Rough figures, taken from calculations and perturbed at random

Formula & System & Functional & Complex binding energy ((Al_Hf-Li_i)• from Al_Hf× + Li_i•, positive if bound) [eV] \\
\hline
m-hafnia & lithium interstitial adjacent to an aluminum substitutional on hafnium & approximate hybrid DFT (HSE06) & 0.91 \\